Estimates, from a fitted model

# ML-estimated thermal expansion coefficient [10⁻⁶/K]; ML-estimated thermal conductivity [W/(cm K)]
Pbcn Sr3As11 = 13.4, 0.012
TeS₂O₆ = 19.8, 0.020
Na3AlO3 = 18.1, 0.030
MgAg₀.₉₈Na₀.₀₂H₂.₈O₀.₁ = 21.9, 0.031
Co₀.₀₂Fe₁.₉₈N₀.₉₁ = 19.5, 0.066
MnCo1.6Fe0.4O4 = 10.9, 0.045
Ta₀.₄Nb₀.₆C₀.₉₈ = 7.3, 0.50
ZrB13 = 6.3, 0.52
NaSrBr₃ = 35.1, 0.0074
Ir₂As₂O₉ = 7.8, 0.09
Sc3Pb0.95Si0.05C = 9.3, 0.18
ErMn₂F₇ = 12.6, 0.019
HfMnO₃ = 7.8, 0.040
K₅FeSb₃ = 31.2, 0.011
Pbcm CeNbP3 = 10.7, 0.030
Cs3VCo3O7 = 17.1, 0.016
NiHfInC = 9.7, 0.25
TbNi₃C = 10.1, 0.13
thulium(III) hydride = 13.3, 0.072
CrBiSeO6 = 6.6, 0.030
S₂OF₂ = 29.2, 0.015
Al₀.₄Pt₃.₆ = 9.3, 0.42
Lu1.94Yb0.06O3 = 7.8, 0.08
Sr₉NdB₃N₁₀ = 12.4, 0.020